Estimated by a model fitted to DFT

Im-3m W(111) on F-43m AlAs(110) was studied in ML-estimated r2SCAN+rVV10 (remark: this method failed a lab check: work of separation), where its work of separation (WoS) equals 2.99 J m-2.

Within ML-estimated r2SCAN+rVV10, the Yb (100) (Fm3̄m)/Hf (0001) (P6₃/mmc) interface is found to have a work of separation (WoS) of 2.21 J m-2.

Within ML-estimated r2SCAN+rVV10, the Bi₂Ru₂O₇ (111) (Fd3̄m)/Ti₅Si₃ (0001) (P6₃/mcm) interface is found to have a work of separation (WoS) of 4.93 J m-2.

Within ML-estimated r2SCAN+rVV10, I41/amd Mo2N(101) on Fm-3m TaN(100) is found to have a work of separation (WoS) of 4.03 J m-2.